Machine-learning estimates, not calculations

| Compound | Space group | Case | Theory | Remark | Result |
|---|---|---|---|---|---|
| alpha-alumina | R-3c, #167 | Sn–Sc defect pair (Sn(Al)–Sc(Al)) | surrogate HSE06 | shallow levels aren't counted | transition level (1+/1−) above Ev 5.67 eV |
| monoclinic hafnium oxide | - | C–Ta defect pair (C(i)–Ta(Hf)) | ML-predicted HSE06 | shallow levels aren't counted | transition level (1+/1−) above Ev 3.22 eV |
| anatase titanium dioxide | I41/amd, #141 | Ti–Na defect pair (Ti(i)–Na(i)) | estimated HSE06 | shallow levels aren't counted | transition level (4+/3+) above Ev 3.25 eV |
| wurtzite aluminum nitride | - | La–As defect pair (La(Al)–As(N)) | ML-HSE06 | shallow levels aren't counted | triple donor level (3+/2+) above Ev 0.69 eV |
| 4H-silicon carbide | - | Cr–N defect pair (Cr(i)–N(C)) | estimated HSE06 | shallow levels aren't counted | triple donor level (3+/2+) above Ev 0.36 eV |
| bixbyite yttrium oxide | - | Mg–Hf defect pair (Mg(Y)–Hf(Y)) | ML-HSE06 | shallow levels aren't counted | donor level (1+/0) above Ev 0.72 eV |
| rock-salt magnesium oxide | - | Sn–F defect pair (Sn(Mg)–F(O)) | ML-estimated HSE06 | shallow levels aren't counted | donor level (1+/0) above Ev 5.88 eV |
| zircon (ZrSiO4) | - | vacancy–Ca defect pair (V(Si)–Ca(Zr)) | ML-HSE06 | shallow levels aren't counted | triple acceptor level (2−/3−) above Ev 2.92 eV |
| silicon-I | - | Cu–Ti defect pair (Cu(i)–Ti(Si)) | ML-estimated HSE06 | shallow levels aren't counted | donor level (1+/0) above Ev 1.01 eV |
| h-boron nitride | P63/mmc, #194 | Y–C defect pair (Y(B)–C(N)) | ML-predicted HSE06 | shallow levels aren't counted | acceptor level (0/1−) above Ev 3.01 eV |
| wurtzite zinc oxide | P63mc, #186 | Nb–C defect pair (Nb(Zn)–C(O)) | estimated HSE06 | shallow levels aren't counted | triple donor level (3+/2+) above Ev 0.41 eV |
| β-Ga2O3 | C2/m | Nb on Ga's site next to interstitial Ni | ML-predicted HSE06 | shallow levels aren't counted | double donor level (2+/1+) above Ev 2.89 eV |